Surrogate-model predictions

| crystal | symmetry | case | method | result |
|---|---|---|---|---|
| zinc-blende ZnS | - | nearest-neighbour pair of Zn at an interstitial site and Sc on the Zn sublattice | ML-estimated HSE06 | fixed-charge binding energy for Sc_Zn(+1) + Zn_i(0) → Sc_Zn–Zn_i(+1) 0.81 eV |
| c-Si | - | one Ge atom in place of a host Si atom with a vacancy on the Si sublattice as its nearest neighbour | ML-HSE06 | fixed-charge binding energy (q = -1) 0.44 eV |
| beta-Ga2O3 | - | one W atom in place of a host Ga atom and As at a site normally held by O on neighbouring sites | surrogate HSE06 | neutral-state association energy 1.89 eV |
| theta-Al2O3 | C2/m | interstitial H atom and Ba substituting for Al on neighbouring sites | surrogate HSE06 | pair binding energy (Ba_Al(+1) + H_i(+1) → Ba_Al–H_i(+2)) 0.29 eV |